Machine-learning estimates for known or invented materials (not calculations):

hexagonal WCo7 in P-6m2 by ML-DFT (r2SCAN) => imaginary part of the interband dielectric function at 1.5 eV 47.4